Machine-learning estimates, not calculations

When a complex of the Nb-on-Hf substitution and Na at an interstitial site at nearest-neighbour separation in HfO2 (Pca21) is calculated with estimated HSE06 (remark: shallow levels aren't counted), the transition level for -3/-4 relative to the VBM is 5.74 eV.

When the Ca_Al-F_O pair in corundum (Al2O3) is calculated with ML-estimated HSE06 (remark: shallow levels aren't counted), the +2/+1 ionization level above the VBM is 0.27 eV.

When substitutional Cl on the C site paired with substitutional Ti on the C site at nearest-neighbour distance in 4H-SiC (P63mc) is calculated with surrogate HSE06 (remark: shallow levels aren't counted), the ε(+2/+1) referenced to the valence band edge is 2.14 eV.

When a Mn_i interstitial beside an extra, interstitial Be atom in wurtzite GaN is calculated with ML-estimated HSE06 (remark: shallow levels aren't counted), the (+3/+2) level measured from the valence band maximum is 1.32 eV.

We ran surrogate HSE06 on a zirconium vacancy paired with an extra, interstitial manganese atom in monoclinic ZrO2 (remark: shallow levels aren't counted) and found that its transition level above valence band (-3/-4) is 4.97 eV.

When the nearest-neighbour pair of N at an interstitial site and an extra Cu atom between lattice sites in α-quartz SiO2 is calculated with ML-estimated HSE06 (remark: shallow levels aren't counted), the transition level above valence band (+3/+2) is 0.06 eV.